Estimated by a model fitted to DFT

## θ-Al2O3 (C2/m), substitutional F on the O sublattice next to Zr on the Al site
ML-predicted HSE06 results
remark: shallow levels aren't counted
location of ε(-1/-2) above the valence band edge: 6.05 eV